a-Si₂₁.₁B₁₀.₄Al₄.₃O₆₄.₂ by ML-r2SCAN+rVV10 (remark: a learned potential made the glass) → formation energy -2.86 eV/atom
amorphous Co54B46 oxide by ML-r2SCAN+rVV10 (remark: a learned potential made the glass) → formation energy -2.05 eV/atom
a-Ta₁₈.₄La₈.₆Si₄.₈O₆₈.₃ by ML-r2SCAN+rVV10 (remark: a learned potential made the glass) → formation energy -3.24 eV/atom
amorphous In70Ga27Mg3 oxide by ML-r2SCAN+rVV10 (remark: a learned potential made the glass) → formation energy -1.86 eV/atom
amorphous Ge8Se78Te14 by ML-r2SCAN+rVV10 (remark: a learned potential made the glass) → formation energy 0.03 eV/atom
a-Pb₃₃.₅Ba₉.₂B₅.₈O₅₁.₅ by ML-r2SCAN+rVV10 (remark: a learned potential made the glass) → formation energy -1.72 eV/atom
a-Si₁₆.₁Al₉Ta₈.₄O₆₆.₆ by ML-r2SCAN+rVV10 (remark: a learned potential made the glass) → formation energy -3.00 eV/atom
a-Si₂₁.₆Na₁₁.₆Ba₄P₂.₈O₆₀ by ML-r2SCAN+rVV10 (remark: a learned potential made the glass) → formation energy -2.84 eV/atom
amorphous Zn57Zr43 oxide by ML-r2SCAN+rVV10 (remark: a learned potential made the glass) → formation energy -2.67 eV/atom
a-Al₂₈.₆Zr₆.₅Si₃O₆₁.₉ by ML-r2SCAN+rVV10 (remark: a learned potential made the glass) → formation energy -3.27 eV/atom
amorphous tantalum-phosphorus alloy (73 at.% Ta and 27 at.% P) by ML-r²SCAN (remark: a learned potential made the glass) → formation energy -0.40 eV/atom
a-Sn₂₇.₆Si₄In₂O₆₆.₃ by ML-r2SCAN+rVV10 (remark: a learned potential made the glass) → formation energy -1.86 eV/atom
amorphous tungsten-antimony-tellurium-selenium (23 at.% W, 42 at.% Sb, 29 at.% Te and 6 at.% Se) by ML-r2SCAN+rVV10 (remark: a learned potential made the glass) → formation energy 0.04 eV/atom
a-SiBC:H (18 at.% Si, 55 at.% B, 24 at.% C and 3 at.% H, 2.965 g/cm3) by ML-r2SCAN+rVV10 (remark: a learned potential made the glass) → formation energy 0.25 eV/atom
amorphous silver-barium-tellurium (72 at.% Ag, 17 at.% Ba and 11 at.% Te) by ML-r2SCAN+rVV10 (remark: a learned potential made the glass) → formation energy -0.30 eV/atom
amorphous iron-yttrium-copper-nickel alloy (71 at.% Fe, 21 at.% Y, 4 at.% Cu and 4 at.% Ni) by ML-r²SCAN (remark: a learned potential made the glass) → formation energy 0.11 eV/atom
a-Hf₁₅.₃Al₉.₉Zr₇.₁La₃.₂O₆₄.₅ by ML-r2SCAN+rVV10 (remark: a learned potential made the glass) → formation energy -3.60 eV/atom
amorphous Fe95K5 by ML-r²SCAN (remark: a learned potential made the glass) → formation energy 0.19 eV/atom
amorphous Zn60Ga21Mg12In7 oxide by ML-r2SCAN+rVV10 (remark: a learned potential made the glass) → formation energy -1.81 eV/atom
amorphous Al69Bi22Hf5Ni4 oxynitride with 5% N by ML-r2SCAN+rVV10 (remark: a learned potential made the glass) → formation energy -2.72 eV/atom
amorphous germanium-silicon-tellurium (20 at.% Ge, 47 at.% Si and 33 at.% Te) by ML-r2SCAN+rVV10 (remark: a learned potential made the glass) → formation energy 0.12 eV/atom
a-Si₁₉Mg₁₁.₇Sr₉.₇O₅₉.₅ by ML-r2SCAN+rVV10 (remark: a learned potential made the glass) → formation energy -3.11 eV/atom
amorphous Mo39Al38Ni19Si4 oxide by ML-r2SCAN+rVV10 (remark: a learned potential made the glass) → formation energy -2.55 eV/atom
amorphous Si59B41 oxynitride with 39% N by ML-r2SCAN+rVV10 (remark: a learned potential made the glass) → formation energy -2.00 eV/atom
amorphous Si71B22Al7 oxide by ML-r2SCAN+rVV10 (remark: a learned potential made the glass) → formation energy -2.89 eV/atom
a-Zn₂₇.₇Hf₁₂.₈Zr₂.₁O₅₇.₄ by ML-r2SCAN+rVV10 (remark: a learned potential made the glass) → formation energy -2.48 eV/atom
a-Nb₂₅.₆₉Si₂.₆₃Bi₀.₈₈O₇₀.₈ by ML-r2SCAN+rVV10 (remark: a learned potential made the glass) → formation energy -2.81 eV/atom
amorphous Hf76Pb14Sc10 oxide by ML-r2SCAN+rVV10 (remark: a learned potential made the glass) → formation energy -3.48 eV/atom
amorphous antimony-tellurium-selenium (18 at.% Sb, 63 at.% Te and 19 at.% Se) by ML-r2SCAN+rVV10 (remark: a learned potential made the glass) → formation energy 0.02 eV/atom
amorphous aluminum-zinc-tellurium-selenium (36 at.% Al, 10 at.% Zn, 24 at.% Te and 30 at.% Se) by ML-r2SCAN+rVV10 (remark: a learned potential made the glass) → formation energy -0.63 eV/atom
a-BN:H (32 at.% B, 37 at.% N and 31 at.% H, 2.031 g/cm3) by ML-r2SCAN+rVV10 (remark: a learned potential made the glass) → formation energy -0.72 eV/atom
amorphous germanium-antimony-tellurium (44 at.% Ge, 20 at.% Sb and 36 at.% Te) by ML-r2SCAN+rVV10 (remark: a learned potential made the glass) → formation energy 0.09 eV/atom